Surrogate-model predictions

Calculations on a single Mn atom replacing Ga directly beside substitutional Ti on the Ga site in wurtzite GaN with ML-estimated HSE06 (remark: shallow levels aren't counted) yield a depth of the +2/+1 level below the CBM of 2.82 eV.